Estimates for ideal, clean interfaces

bcc tungsten(110) grown on palladium(111)
functional: ML-r2SCAN+rVV10
work of separation: 5.32 J m-2

Pnnm CrB4(001) on Cmcm Ta3N5(001)
functional: ML-r2SCAN+rVV10
remark: this method failed a lab check: work of separation
work of separation: 2.29 J m-2

TaMoN(001) grown on yttrium fluoride (010)
functional: ML-r2SCAN+rVV10
remark: this method failed a lab check: work of separation
work of separation: 0.58 J m-2

scandium oxide (110)–lithium(110) interface
functional: ML-r2SCAN+rVV10
remark: this method failed a lab check: a work of adhesion's change between two substrates
work of separation: 1.22 J m-2

niobium diselenide (0001) grown on Nb3Pt(100)
functional: ML-r2SCAN+rVV10
work of separation: 2.31 J m-2

potassium magnesium fluoride (110)–lanthanum(001) interface
functional: ML-r2SCAN+rVV10
remark: this method failed a lab check: a work of adhesion's change between two substrates
work of separation: 0.68 J m-2

niobium arsenide (101) grown on protactinium(110)
functional: ML-r2SCAN+rVV10
work of separation: 3.31 J m-2

scandium monosilicide (111) grown on protactinium(101)
functional: ML-r2SCAN+rVV10
work of separation: 2.77 J m-2

TiAlN2(001) [rock salt (100)] grown on Ge2As2Te5(0001)
functional: ML-r2SCAN+rVV10
remark: this method failed a lab check: work of separation
work of separation: 1.13 J m-2

ruthenium dioxide (100) grown on zinc selenide (110)
functional: ML-r2SCAN+rVV10
remark: this method failed a lab check: work of separation
work of separation: 0.65 J m-2

hafnium carbide (100) grown on Pm(0001)
functional: ML-r2SCAN+rVV10
work of separation: 2.37 J m-2

hafnium triselenide (001) grown on calcium metaniobate (010)
functional: ML-r2SCAN+rVV10
work of separation: 0.33 J m-2

lithium antimonide (111) grown on aluminum nitride (10-10)
functional: ML-r2SCAN+rVV10
work of separation: 1.27 J m-2

zinc oxide (11−20)–strontium(111) interface
functional: ML-r2SCAN+rVV10
remark: this method failed a lab check: a work of adhesion's change between two substrates
work of separation: 1.58 J m-2

cobalt digermanide (201) grown on strontium pyroniobate (010)
functional: ML-r2SCAN+rVV10
remark: this method failed a lab check: work of separation
work of separation: 0.56 J m-2

LaMg2(100) grown on potassium peroxide (110)
functional: ML-r2SCAN+rVV10
remark: this method failed a lab check: work of separation
work of separation: 1.55 J m-2

P42/mnm MgSb2O6(101) on P2/c ScNbO4(010)
functional: ML-r2SCAN+rVV10
work of separation: 1.09 J m-2

Ba2NF(01-12) grown on barium metaniobate (010)
functional: ML-r2SCAN+rVV10
work of separation: 0.55 J m-2

Pm-3n V3Sb(110) on P6/mmm LaZn5(0001)
functional: ML-r2SCAN+rVV10
work of separation: 3.78 J m-2

iron diselenide (101) grown on YCuO2(11-20)
functional: ML-r2SCAN+rVV10
work of separation: 0.77 J m-2

Cmcm Sr3Sn2O7(100) on R-3m Ba2NF(10-14)
functional: ML-r2SCAN+rVV10
work of separation: 1.32 J m-2

rhodium(100) grown on Hf5Al3N(10-10)
functional: ML-r2SCAN+rVV10
work of separation: 5.82 J m-2

dinickel silicide (101) grown on gold(111)
functional: ML-r2SCAN+rVV10
work of separation: 2.71 J m-2

SrSn(111) grown on silicon(110)
functional: ML-r2SCAN+rVV10
remark: this method failed a lab check: work of separation
work of separation: 1.6 J m-2